Compound  Symmetry  Theory  Predicted band gap [eV]
Fr₈AlTl₅F₁₆  P1  ML-HSE06 hybrid DFT  4.58